Surrogate-model predictions for materials that may not exist:

[ML-DFT-r2SCAN] triclinic Cs₂H₃AsSeO₈ (space group P-1): hole effective mass mh* = 22.5 mₑ
[ML-DFT-r2SCAN] AgBiO2 (space group Pca21): hole effective mass mh* = 2.16 mₑ
[ML-r2SCAN+rVV10] monoclinic C₈H₂₀N₂O₁₀ (space group P2₁/c): hole effective mass mh* = 13.6 mₑ
[ML-DFT-r2SCAN] hexagonal rubidium protactinium neptunium oxide Rb₂PaNpO₆ (space group P6₃mc): hole effective mass mh* = 8.7 mₑ